## LaAgIn$_5$ (P4/mmm)
ML-r²SCAN results
ε$_2$^inter(5 eV): 4.79

## CaSeO$_4$ (Pnma)
ML-r²SCAN results
centre of the most intense infrared absorption band: 837 1/cm

## C$_8$H$_{12}$Br$_2$N$_6$O$_4$ (C2/c)
ML-r²SCAN+rVV10 results
hole mass parallel to the c-axis: 2.39 m0

## TiTaMnRh (P4mm)
ML-r²SCAN results
elastic constant C$_{11}$: 345 GPa